Y3Pd/HfO2 interface; ML-r2SCAN (remark: a learned potential made the glass); unrelaxed work of separation: 3.70 J/m²
crystalline Ti3BiN4/HfO2 interface, with 4.5 interfacial O atoms per nm²; ML-r2SCAN (remark: a learned potential made the glass); unrelaxed work of separation: 4.14 J/m²
Ti3Nb/ZrO2 interface, with 2 interfacial O atoms per nm²; ML-r2SCAN (remark: a learned potential made the glass); unrelaxed work of separation: 4.38 J/m²
Nb3Si on amorphous Al2O3; ML-r2SCAN (remark: a learned potential made the glass); unrelaxed work of separation: 1.90 J/m²
largely disordered AgMo on amorphous ZrO2 with 2 O/nm² between them; ML-r2SCAN (remark: a learned potential made the glass); unrelaxed work of separation: 2.19 J/m²
Rh3Ta/HfO2 interface; ML-r2SCAN (remark: a learned potential made the glass); unrelaxed work of separation: 2.14 J/m²
InSi3/Al2O3 interface, with 7 interfacial O atoms per nm²; ML-r2SCAN (remark: a learned potential made the glass); unrelaxed work of separation: 2.34 J/m²
Lu3Al on amorphous HfSiO4 with 7 O/nm² between them; ML-r2SCAN (remark: a learned potential made the glass); unrelaxed work of separation: 2.89 J/m²
PdW/HfO2 interface; ML-r2SCAN (remark: a learned potential made the glass); unrelaxed work of separation: 1.56 J/m²
largely disordered La3Mo/Al2O3 interface, with 7 interfacial O atoms per nm²; ML-r2SCAN (remark: a learned potential made the glass); unrelaxed work of separation: 2.90 J/m²
crystalline RuW on amorphous SiO2; ML-r2SCAN (remark: a learned potential made the glass); unrelaxed work of separation: 1.52 J/m²
Os3Pt/Al2O3 interface; ML-r2SCAN (remark: a learned potential made the glass); unrelaxed work of separation: 1.52 J/m²